Within ML-r2SCAN with HSE06 band edges, Hf2Cu on β-Ga2O3(100) (remark: this method failed a lab check) is found to have a Φ<sub>Bn</sub> of 0.05 eV.